In3BiMn4O12 in Pm / ML-r²SCAN+U / bulk modulus B0 176 GPa
VIr5 in Cmmm / ML-r2SCAN meta-GGA / bulk modulus B0 353 GPa